Neural-network predictions for materials that may not exist (not calculations).

formula; symmetry; theory; predicted electronic band gap [eV]
SiMoO4; P21; ML-HSEsol; 1.27
UY2Ba4HBrO10; P-1; ML-HSE06; 3.79
Al4Ag3NaS8; R-3m; ML-HSE06; 2.32
MgK3CsBr6; R-3c; ML-HSE06; 5.33